Compound  Theory  Result
orthorhombic SrZrO3 (001)/rhombohedral Ba2BiSbO6 (01-12) stack  ML-r2SCAN+rVV10 with HSE06 band edges  ΔEv (SrZrO3 relative to Ba2BiSbO6) -2.0 eV
Pna21 ZnGeN2(010) on F-43m BN(110)  ML-r2SCAN+rVV10 with HSE06 band edges  ΔEv (ZnGeN2 relative to BN) 0.2 eV